Predictions of a model fitted to DFT for known or invented materials (not calculations).

[ML-r²SCAN] Ti4O3N2 (space group Pmmm): Young's modulus = 343 GPa
[ML-HSE06 with spin–orbit coupling] Zn0.9375Mg0.0625Se/GaAs0.9375Sb0.0625 on a (001) GaAs substrate: predicted second layer's gap = 1.16 eV